Machine-learning estimates, not calculations

{"formula": "m-HfO2", "case": "hafnium divacancy (V_Hf–V_Hf)", "xc": "estimated HSE06", "E_b ((V_Hf-V_Hf)′′′ formed from V_Hf′′ + V_Hf′, positive means attraction) [eV]": 1.54}